Machine-learning estimates, not calculations

ML-predicted r2SCAN+rVV10 run on PtSi (210) (MnP structure) with a Ni (001) overlayer (remark: this method has passed no lab check, and failed one on pairs that react) finished: ideal work of separation = 3.5 J/m2
ML-predicted r2SCAN+rVV10 run on Pm-3m ErMg(110) on P-43m Cu3VS4(110) (remark: this method failed a lab check: work of separation) finished: ideal work of separation = 2.4 J/m2
ML-predicted r2SCAN+rVV10 run on Pt(111) on Nb-ended NbB2(0001) (aluminium diboride structure) (remark: this method has passed no lab check, and failed one on pairs that react) finished: ideal work of separation = 6.1 J/m2
ML-predicted r2SCAN+rVV10 run on Pm-3n Nb3Au(100) on Pmc21 InGaN2(010) [wurtzite (10-10)] (remark: this method failed a lab check: work of separation) finished: ideal work of separation = 3.6 J/m2
ML-predicted r2SCAN+rVV10 run on SrMg2N2 (0001)/Sc2S3 (001) interface finished: ideal work of separation = 1.2 J/m2
ML-predicted r2SCAN+rVV10 run on MgB2 (10-11)/TaRu (101) interface finished: ideal work of separation = 4.6 J/m2
ML-predicted r2SCAN+rVV10 run on P4/mmm FePt(001) on P4/nmm LaSF(001) (remark: this method failed a lab check: work of separation) finished: ideal work of separation = 2 J/m2
ML-predicted r2SCAN+rVV10 run on LaCuO3 (11-20)/HfMo2 (110) interface finished: ideal work of separation = 6.5 J/m2